Estimates, from a fitted model

For each compound: ML-estimated modulus of compression [GPa]; ML-estimated volume per atom [Å³]; ML-estimated characteristic Debye temperature [K]; ML-estimated shear modulus μ [GPa]; ML-estimated elastic modulus [gigapascals]
Sb₇Te₃: 40 31.1 182 19.8 52
osmium germanide (Os₃Ge₇): 180 15.73 357 84 210
Tb₃Sb₅O₁₂: 64 16.29 304 33.2 80
Mg-Ir compound Mg₀.₉₅Ir₀.₀₅: 43 22.3 374 22.3 58
FeTi(SH)₆: 25 15.21 302 13.5 35
Sn₂TeSe: 39 29.3 181 16.7 44
Cu₂.₉₇Zn₀.₀₃N₀.₉₈O₀.₀₅: 120 13.66 313 40.7 100
RbAsHP₃O₁₀: 29 13.94 324 19.1 48